A machine-learned model estimated all of the following values to approximate the stated functional; they are not calculations or measurements. Some random noise has been added.

Estimated complex binding energy (neutral pair from neutral constituents, positive = bound) for the manganese–platinum complex (Mnᵢ–Ptᵢ) in zincblende SiGe (long-range-ordered alloy) (ML-estimated HSE06): 0.9 eV.
Applied to a defect pair of Ru at an interstitial site and a vacant As site ($\mathrm{Ru_{i}}$–$\mathrm{Vac_{As}}$) in cubic boron arsenide, ML-estimated HSE06 gives the pairing energy for neutral pair from neutral constituents (> 0 is attractive) as about 5.36 eV.
Next is a substitutional Mg impurity adjacent to a Li interstitial defect in Ge, where ML-estimated HSE06 puts the binding energy (positive if they attract) (between neutral defects) at 1.8 eV.
The ML-estimated r2SCAN result for the segregation energy (minimum dopant energy over interface sites minus its energy within the semiconductor) of a single Cr interstitial sitting between the Y (hcp) film and the Ge (111) surface (remark: an idealized interface) is -2.82 eV.
Using ML-estimated HSE06, we find that the binding energy E_b (positive = bound) for neutral pair from neutral constituents for the Zn interstitial paired with substitutional Ni in α-Ge is about 1.7 eV.
Note that the ML-estimated r2SCAN work of separation after relaxation for the Cr (110)/MgO (001) boundary decorated with a sheet density of 8.8e14 O atoms per cm² (remark: not checked against measurements) is 0.8 J/m2.
We consider a calcium–aluminum defect pair (Ca(Ti)–Alᵢ) in anatase titania, for which the ML-estimated HSE06 pair binding energy (positive means attraction) for neutral defects is 4.48 eV.
For a system consisting of an overlayer of Ni (001) on LiTaO3 (11-20) with 8.6 atoms/nm² of F at the buried interface (remark: this method failed a lab check: a work of adhesion's change between two substrates), the ML-estimated r2SCAN+rVV10 relaxed work of separation (impurity left on the energetically preferred surface) is 1.8 J/m2.
Q: What is the ML-estimated r2SCAN+rVV10 impurity-modified work of separation for CuAu (101) bonded to YOF (0001) with 0.56 ML of Mn in between (remark: this method failed a lab check: a work of adhesion's change between two substrates)? A: 0.7 J/m2.
Checked the ML-estimated HSE06 binding energy (positive if they attract) (between neutral defects) for germanium-site arsenic adjacent to silicon-site chromium (AsGe–CrSi) in zinc blende SiGe (ordered arrangement of the alloy atoms) and got 2.0 eV.
